Estimates, from a fitted model

# ML-estimated high-frequency dielectric constant; ML-estimated melting point T_m [K]; ML-estimated energy gap [electronvolts]
Cl₅P: 3.29 252 3.7
SrMnHO4 (Pnma): 3.96 1178 1.8
GeNb₄O₈: 8.9 1840 0.58
Fe₁₂Ca₂K₂O₂₂: 5.2 1583 1.7
Tl₃P₃Nb₂O₁₄: 3.64 1157 3.3
TlCl₃: 3.59 437 3.4
Ti₄Co₂P₄WO₂₂: 3.78 1445 2.2
Na₄SrTeO₆: 2.93 1558 3.7
CuI₂: 6.9 649 1.5
CuSiAgHgSe₄: 8.7 1066 1.2
AlLa₃O₆: 3.78 2301 5.6